Fe₃O₂F₄ [#14], temperature: 300 K by ML-r2SCAN+U → isotopically pure lattice thermal conductivity 5.8 W/(m K)
Sr₅Ta₄O₁₅ [#165], temperature: 300 K by ML-r2SCAN → isotopically pure lattice thermal conductivity 2.65 W/(m K)
Na₆ZnF₈ [#167], temperature: 300 K by ML-r2SCAN → isotopically pure lattice thermal conductivity 2.50 W/(m K)
Al₂TeSe₂ [#109], temperature: 300 K by ML-r2SCAN+rVV10 → isotopically pure lattice thermal conductivity 3.9 W/(m K)
Al₄SbAs₃ [#200], temperature: 300 by ML-r2SCAN → mean lattice thermal conductivity with one isotope of each element at 300 K by the Boltzmann equation in r2SCAN 35 W/(m K)
Y₅NbMo₂Se₈S₈ [#15], temperature: 300 by ML-r2SCAN → mean lattice thermal conductivity with one isotope of each element at 300 K by the Boltzmann equation in r2SCAN 1.51 W/(m K)
RbMgAlAs₂ [#14] by ML-r2SCAN → mean lattice thermal conductivity with one isotope of each element at 300 K by the Boltzmann equation in r2SCAN 3.2 W/(m K)
Dy₂ScAsO₇ [#5], temperature: 300 K by ML-r2SCAN → isotopically pure lattice thermal conductivity 4.6 W/(m K)